Predictions of a model fitted to DFT for materials that may not exist (not first-principles results):

When AsC2Zr4 (Cmcm) is calculated with ML-DFT (r2SCAN), the unscreened plasma frequency is 2.65 eV. We ran ML-r²SCAN+rVV10 on Cs2MgGeS4 (Fddd) and found that its mh* is 2.55 m0. When melt-quenched amorphous 69SnO2·31GeO2 is calculated with ML-r²SCAN+rVV10 (remark: a learned potential made the glass), the mass density ρm is 5.87 g/cc. We ran ML-DFT (r2SCAN) on IrNaS6SbTa (Aea2) (remark: without LO-TO splitting) and found that its highest optical phonon frequency at Γ is 414 1/cm. We ran ML-r²SCAN+U on a (001) slab of molybdenum dioxide (Pbcn) and found that its surface energy is 1.41 J m⁻². When the Ca-Pt-Al compound CaPt3Al2 (P6/mmm) is calculated with ML-DFT (r2SCAN), the estimated energy band gap is 0.00 eV. We ran ML-hybrid DFT (HSE06) on As3B24P (R3m) and found that its estimated energy band gap is 3.17 eV. When a neutral As monovacancy in arsenic telluride (C2/m) (As-rich) is calculated with ML-r²SCAN+rVV10, the formation energy E_f is 1.13 eV. We ran ML-r²SCAN with HSE06 band edges on ScGa deposited on AlSb(001) (remark: this method failed a lab check) and found that its n-type Schottky barrier height is 0.77 eV. We ran ML-r²SCAN+rVV10 on the calcium palladium silicide CaPd2Si2 (I4/mmm) and found that its estimated energy band gap is 0.00 eV. When AsSe3Sn4 (R-3m) is calculated with ML-r²SCAN+rVV10, quasi-harmonic to first order, the αV/3 at room temperature (r2SCAN) is 17.9 ppm/°C. We ran ML-r²SCAN+rVV10 on amorphous Te61Ta29Ge10 oxide (remark: a learned potential made the glass) and found that its modulus of elasticity is 60 GPa. When Ta(110) on a Hf-terminated HfB2(0001) substrate is calculated with ML-r²SCAN+rVV10 (remark: this method failed a lab check), the ideal work of separation is 4.86 J m⁻². When GeN4TiY3 (C2/m) is calculated with ML-DFT (LDA), the elastic shear modulus is 94 GPa. We ran ML-DFT (r2SCAN) on B5Ba3NiO14P (Pmn21) and found that its high-frequency dielectric constant is 2.98. When a Ta3Ir electrode on ZrO2 is calculated with ML-DFT (r2SCAN) (remark: a learned potential made the glass), the rigid work of separation is 3.69 J m⁻². When Mn2Mo3Se7Te (Pmmn) is calculated with ML-HSE06+D3, the static relative permittivity is 12.6. When Fe2GeN6SiSr3Ti3 (P4/nmm) is calculated with ML-DFT (r2SCAN), the elastic shear modulus is 62 GPa. We ran ML-hybrid DFT (HSE06) on BBiH3NaO10P2 (C2/c) and found that its high-frequency dielectric constant is 2.89. We ran ML-r²SCAN+rVV10 on Tl(0001) on a ZrC(001) substrate (remark: this method failed a lab check) and found that its ideal work of separation is 1.14 J m⁻². When a Ga3Cu electrode on ZrO2 is calculated with ML-DFT (r2SCAN) (remark: a learned potential made the glass), the rigid work of separation is 0.73 J m⁻². We ran ML-DFT (r2SCAN) on the (11-1) surface of Li2Al4NbTaN8 (P21) and found that its ionisation energy is 4.83 eV. When a (331) slab of pentlandite-type Co8RhS8 is calculated with ML-vdW-DF3-opt2, the surface energy is 1.40 J m⁻². We ran ML-DFT (r2SCAN) on a (101) slab of hafnium nickel boride HfNiB2 (C2/m) and found that its work function is 4.22 eV. When Ta(110) on a GaN(11−20) substrate is calculated with ML-r²SCAN+rVV10 with HSE06 band edges, the n-type Schottky barrier height is 0.89 eV. We ran ML-r²SCAN+rVV10 on single-layer SnSe2 in contact with Ag(110) and found that its unrelaxed W_sep is 1.09 J m⁻². We ran ML-DFT (r2SCAN) on WIr3 deposited on InAs(100) and found that its γ_int is 1.39 J m⁻². When the tin aluminum telluride Sn5AlTe4 (I-42m) is calculated with ML-r²SCAN+rVV10, the E_form is -0.16 eV atom⁻¹. When a (11-20) slab of mercury aluminum selenide HgAl2Se3 (P31) is calculated with ML-DFT (r2SCAN), the ionisation energy is 5.75 eV. We ran an ML model of a dielectric-dependent hybrid+SOC on a NaSb0.75Ta0.25O3/Sr0.5Ba0.5TiO3 heterostructure on KTa0.75Nb0.25O3(001) (remark: this method failed a lab check) and found that its hole barrier from NaTa0.25Sb0.75O3 into Ba0.5Sr0.5TiO3 is -0.83 eV. We ran ML-DFT (r2SCAN) on BaLa2Si2S2 (R-3m) and found that its E_form is -1.68 eV atom⁻¹. When CuZn(110) on ZrO2(101) (tetragonal zirconia structure) is calculated with ML-r²SCAN+rVV10 (remark: this method failed a lab check), the ideal work of separation is 0.77 J m⁻².